Estimates, from a fitted model

Columns: ML-estimated band gap E_g [eV]; ML-estimated point of fusion [kelvins]; ML-estimated room-temperature thermal conductivity [W/(m K)]
GaSb0.94As0.06: 0.66 962 15
Ta2Al2PbO9: 4.11 1751 1.8
Sr5Cr3BrO12 [No. 173]: 1.63 1694 1.5
Li2Yb2SiS6: 2.61 1468 1.9
SrGe2Li6O8: 5.60 1558 2.6
BeTe0.06S0.94: 3.91 2152 33
Sr0.18Cu0.82Cl2: 2.23 693 1.1
ZnIn2Te1.4Se2.6: 1.71 1213 1.7
KH3Se2O5.4Te0.6: 3.98 628 1.0
LiGd2Ag3Te5: 0.98 1226 0.63
Ba3Sb2: 0.81 1617 0.9
Mo2DyO3: 0.27 2023 6.9
BaCr4Sb2O12: 2.25 1955 3.6
SnH5CI2.29Br0.71N2: 1.74 528 1.1
ZnBiTeO: 0.63 1039 1.9
SnSe0.85Te0.15: 0.57 985 0.8
LiLa0.94Sm0.06SiS4: 3.68 1387 1.2
YAsO3: 3.91 1343 3.1
Hf0.276K0.644Se: 2.02 1181 1.0
SrTaPO2: 1.27 2057 3.5
K3Ge7Bi3S20: 2.15 958 0.75
V2Fe4S6O21: 2.65 955 2.5
CuSr(MoO4)2: 2.27 1378 2.1
KBiTe2: 0.58 1030 0.78
P2W0.3Mo0.7O8: 2.70 1005 4.1
MoWO4 [P63/mmc]: 0.95 1963 17
Sn2SbS1.35Se0.65I3: 1.56 678 0.46
Ho3InO6: 4.55 2510 5.9
Ag0.72Cu0.28In5S8: 1.53 1276 2.5
CdSe0.5S0.5O4 [No. 31]: 4.76 1074 2.6
RhSbF8: 2.76 669 2.5
CuCd3InS5: 1.79 1362 2.6